A machine-learned model estimated all of the following values to approximate the stated functional; they are not calculations or measurements. Some random noise has been added.

If ML-HSE06 is used for a vacancy left by a missing Mg atom in the first coordination shell of Br at a site normally held by O in rock-salt MgO, the resulting neutral-state binding energy is 6.4 eV.
Within ML-r2SCAN+rVV10, the work of separation (relaxed, with the impurity staying on whichever surface gives the lower energy) for W-ended WC(0001) (tungsten carbide structure) coated with Mg(0001), with 9.1 S atoms per square nanometre at the boundary (remark: this method has passed no lab check, and failed one on pairs that react) comes to 0.75 J/m2.
The entry for a film of Cd(0001) on SnO(001) (litharge structure) with a sheet density of 1.1e15 Mn atoms per cm² at the interface (remark: not checked against measurements) records the ML-r2SCAN relaxed film-substrate work of separation as 0.9 J/m2.
ML-r2SCAN predicts the best-site segregation energy (interface minus semiconductor interior) for N occupying one Si site where HfRu meets Si(001) (remark: an idealized interface) to be about -2.05 eV.
Property: binding energy (cost of moving the two defects far apart, all species neutral); system: vanadium at an interstitial site and a single Mg atom replacing Ge on neighbouring sites in SiGe, ordered as zinc blende (the real alloy is random); ML-HSE06 value: 2.25 eV.
Checked the ML-r2SCAN solute segregation energy (energy with the dopant at its preferred interface site less that with it in the semiconductor) for the Al-on-Si substitution at the plane of contact between V3Pt and Si(111) (remark: an idealized interface) and got about -1.1 eV.
If you need the binding energy (separated minus paired, all defects neutral) for Sb occupying one S site as a nearest neighbour of one As atom in place of a host S atom in ZnS (F-43m), ML-HSE06 gives about 1.2 eV.
The table lists the ML-r2SCAN minimum segregation energy (interface minus semiconductor interior, at the most favourable site) for an interstitial Hf atom at the boundary between Si(110) and a film of ErSi (remark: an idealized interface) as about -1.3 eV.
